About these data: all values are estimated by a machine-learned model of the named method and are neither calculated nor measured. Some random noise has been added.

Density functional theory with ML-predicted r²SCAN puts the segregation energy (minimum dopant energy over interface sites minus its energy within the semiconductor) for one Mo atom in an interstitial position at the junction of BaGe and Si(100) (remark: an idealized interface) at about -0.9 eV.
Entry for NiAl(110) on N-terminated Ta2N(-12-11) with 8.8e14 atoms/cm² of N between them (remark: this method has passed no lab check, and failed one on pairs that react): ML-predicted r2SCAN+rVV10 work of adhesion (energy per area to part the interface into relaxed surfaces, leaving the impurity where the energy is lower) = 2.4 J/m2.
The ML-predicted HSE06 result for the E_b (neutral defects, isolated defects minus complex) of a pair made of phosphorus incorporated on the germanium sublattice and niobium incorporated on the germanium sublattice in zinc-blende Si0.5Ge0.5 (ordered mixed crystal) is 0.96 eV.
Modelling a Mn-on-Al substitution next to interstitial H (Mn_Al–H_i) in θ-alumina (C2/m, No. 12) with ML-predicted HSE06, one finds that the binding energy (positive if they attract) (between neutral defects) is about 1.3 eV.
In this work, the pairing energy (neutral pair from neutral constituents, isolated defects minus complex) for an Y substitutional on Zn next to a Cl substitutional on S in zinc blende ZnS at the ML-predicted HSE06 level is 0.7 eV.
Result for As on Si's site next to N on Ge's site in zinc-blende SiGe (F-43m, an ordered alloy), ML-predicted HSE06 level, pairing energy (positive = bound) for neutral pair from neutral constituents: 1.79 eV.
In the case of Cu on Zr's site next to Sc on Zr's site in monoclinic ZrO2 (P21/c), the pair binding energy for neutral pair from neutral constituents (isolated defects minus complex) from ML-predicted HSE06 is -0.8 eV.
Entry for Va$_{Zn}$-As$_{O}$ in indium gallium zinc oxide (P2/m, long-range-ordered alloy): ML-predicted HSE06 complex binding energy (> 0 is attractive) for neutral defects = 3.29 eV.
The predicted complex binding energy (energy released on pairing) for neutral pair from neutral constituents for Au on Si's site next to In on Si's site in diamond cubic Si (Fd-3m), using ML-predicted HSE06, is about 0.9 eV.
In ML-predicted HSE06, the association energy (neutral defects, energy cost of separating the pair) associated with Cl on Si's site next to In on Si's site in diamond cubic Si (Fd-3m) is 1.9 eV.
ML-predicted r²SCAN predicts the relaxed adhesion energy (work per area to split the interface, minimized over which surface keeps the impurity) for the Mg(0001)/V-terminated V3Si(001) stack with 7.3 atoms of Al per square nanometre between the layers (remark: not checked against measurements) to be 1.8 J/m2.
